Estimated by a model fitted to DFT

monoclinic HfO2 (space group P21/c), barium in place of one hafnium atom next to a nitrogen interstitial / ML-estimated HSE06 / reaction energy gain for Ba_Hf(-2) + N_i(+1) → Ba_Hf–N_i(-1) 1.45 eV
α-quartz SiO2, Hf-on-Si substitution and Sr on the Si sublattice side by side / ML-predicted HSE06 / defect-pair binding energy for Hf_Si(0) + Sr_Si(0) → Hf_Si–Sr_Si(0) 1.16 eV
beta-Ga2O3 (space group C2/m), K on Ga's site next to Zr on Ga's site / ML-HSE06 / binding energy associated with K_Ga(-1) + Zr_Ga(+1) → K_Ga–Zr_Ga(0) 0.6 eV
α-Al2O3 (space group R-3c), Zr at a site normally held by Al and interstitial F side by side / ML-predicted HSE06 / neutral-state association energy 5.47 eV